Ge3Sn3Y2 (Pmmm) by ML-r2SCAN => universal anisotropy index 0.99